{"compound": "Sr₆TiO₈", "space_group": "Fm-3m", "system": "substitutional Al on the Ti site (Al_{Ti})", "method": "ML-HSE06", "remark": "further charges may be stable", "(0/-1) acceptor level above the valence band [eV]": 0.96}
{"compound": "Hf₉SiGe₂O₂₄", "space_group": "P-43m", "system": "native Si interstitial (Siᵢ)", "method": "ML-r2SCAN with HSE06 band edges", "remark": "further charges may be stable", "(0/-1) acceptor level above the valence band [eV]": 4.61}
{"compound": "HfAsPO₇", "space_group": "R3", "system": "P antisite on the Hf site (P_{Hf})", "method": "ML-DD-RSH-CAM", "remark": "further charges may be stable", "(0/-1) acceptor level above the valence band [eV]": 5.21}
{"compound": "ordered inverse spinel magnesium gallium oxide", "space_group": "P4₁22", "system": "substitutional Be on the Ga site (Be_{Ga})", "method": "ML-HSE06", "remark": "further charges may be stable", "(0/-1) acceptor level above the valence band [eV]": 1.04}